{"formula": "Y₃InO₆ (yttrium indium oxide)", "sg": "Cmc2₁, #36", "xc": "ML-DFT-HSE06", "remark": "without LO-TO splitting", "top optical phonon [cm-1]": 637}
{"formula": "Fm-3m Co2FeAl(100) on P21 HfZrO4(001) [ferroelectric hafnia (100)]", "xc": "ML-r2SCAN+rVV10 with HSE06 band edges", "remark": "this method failed a lab check", "electron barrier [eV]": 1.71}
{"formula": "La₄Gd₄GeC₃N₈O₈", "sg": "P2₁, #4", "xc": "ML-DFT-r2SCAN", "remark": "without LO-TO splitting", "top optical phonon [cm-1]": 2142}
{"formula": "Ba₂MgS₃Sb₄", "sg": "P4̄m2, #115", "xc": "ML-r2SCAN+rVV10", "estimated band gap [eV]": 0.00}